Compound & Space group & System & Functional & Remark & Result \\
\hline
V₃SiC & Cmcm & - & ML-r²SCAN & - & electron-phonon resistivity at 300 K 41.9 μΩ-cm \\
GeTe₂ (germanium ditelluride) & P4₂/nmc & vacancy-mediated tellurium self-diffusion, path: the easiest & ML-r2SCAN on a learned potential's paths & - & migration energy 0.57 eV \\
amorphous Ge20Ga16Si14Se26As24 & - & - & ML-r2SCAN+D3 & a learned potential made the glass & per-atom formation energy -0.19 eV/atom \\
ordered Sn₀.₅Ge₀.₅O₂ (321) & I4₁md & - & ML-r²SCAN & - & γ_surf 1.28 J m-2 \\